Estimates for ideal, clean interfaces

chromium(110) on top of Ta-terminated tantalum diboride (0001) was studied in surrogate r2SCAN+rVV10 (remark: this method has passed no lab check, and failed one on pairs that react), where its W_sep equals 5 J/m^2.
hexagonal vanadium diboride (10-12) on rhombohedral LiPb(11-20) was studied in surrogate r2SCAN+rVV10, where its W_sep equals 2.3 J/m^2.
cubic niobium monoxide (100) on tetragonal calcium hydride iodide (001) was studied in surrogate r2SCAN+rVV10 (remark: this method failed a lab check: work of separation), where its W_sep equals 0.6 J/m^2.
Within surrogate r2SCAN+rVV10, P41212 TeO2(101) on I-42d SiO2(101) is found to have a W_sep of 2.2 J/m^2.
Within surrogate r2SCAN+rVV10, indium(101) on top of lanthanum hexaboride (111) (remark: this method has passed no lab check, and failed one on pairs that react) is found to have a W_sep of 0.9 J/m^2.
Within surrogate r2SCAN+rVV10, Pm-3m TaIr3(111) on Fm-3m LaSb(100) is found to have a W_sep of 2.5 J/m^2.
Within surrogate r2SCAN+rVV10, tetragonal cadmium tin arsenide (110) on cubic boron nitride (110) is found to have a W_sep of 0.5 J/m^2.
cubic CsHgF3(100) on cubic strontium selenide (100) was studied in surrogate r2SCAN+rVV10, where its W_sep equals 1.4 J/m^2.
Cmce Ga(100) on P312 SrGeTeO6(11-22) was studied in surrogate r2SCAN+rVV10 (remark: this method failed a lab check: work of separation), where its W_sep equals 1.5 J/m^2.
Within surrogate r2SCAN+rVV10, cubic chromium(110) on tetragonal silver gallium selenide (103) (remark: this method failed a lab check: work of separation) is found to have a W_sep of 2.4 J/m^2.
hexagonal NbAu2(10-10) on orthorhombic Li2PdO2(011) was studied in surrogate r2SCAN+rVV10 (remark: this method failed a lab check: work of separation), where its W_sep equals 3 J/m^2.
Within surrogate r2SCAN+rVV10, orthorhombic scandium monosilicide (010) on orthorhombic scandium monogermanide (111) is found to have a W_sep of 1.7 J/m^2.
Within surrogate r2SCAN+rVV10, tetragonal MnPd(001) on orthorhombic yttrium scandate (100) (remark: this method failed a lab check: work of separation) is found to have a W_sep of 1.7 J/m^2.
tungsten(100) (Im-3m) on rhombohedral calcium uranate (01-12) was studied in surrogate r2SCAN+rVV10 (remark: this method failed a lab check: work of separation), where its W_sep equals 3.3 J/m^2.
Within surrogate r2SCAN+rVV10, Pnma HfSi(001) on P6/mmm YbSi2(10-11) is found to have a W_sep of 1.9 J/m^2.
Fddd TiSi2(001) on Cmc21 BaMgF4(010) was studied in surrogate r2SCAN+rVV10 (remark: this method failed a lab check: work of separation), where its W_sep equals 0.8 J/m^2.
Within surrogate r2SCAN+rVV10, cubic thorium(111) on rhombohedral B13C2(0001) is found to have a W_sep of 4 J/m^2.
Pnma Cr3C(001) on Ibam Ba2ZnAs2(110) was studied in surrogate r2SCAN+rVV10 (remark: this method failed a lab check: work of separation), where its W_sep equals 1.6 J/m^2.
cubic sodium(110) on orthorhombic lanthanum yttrium oxide (110) was studied in surrogate r2SCAN+rVV10 (remark: this method failed a lab check: work of separation), where its W_sep equals 0.6 J/m^2.
tetragonal dicobalt boride (101) on cubic zinc selenide (111)A was studied in surrogate r2SCAN+rVV10 (remark: this method failed a lab check: work of separation), where its W_sep equals 1.4 J/m^2.
Within surrogate r2SCAN+rVV10, hexagonal trititanium aluminide (10-10) on cubic LaCd(111) is found to have a W_sep of 2.6 J/m^2.
Within surrogate r2SCAN+rVV10, trigonal hafnium ditelluride (0001) on orthorhombic Cu2SnTe3(010) is found to have a W_sep of 0.2 J/m^2.
Within surrogate r2SCAN+rVV10, cubic platinum(111) on hexagonal tungsten carbide (11-20) is found to have a W_sep of 5.3 J/m^2.
I4/mcm Ni2B(110) on P63/mmc Sc2O2S(0001) was studied in surrogate r2SCAN+rVV10 (remark: this method failed a lab check: work of separation), where its W_sep equals 1.4 J/m^2.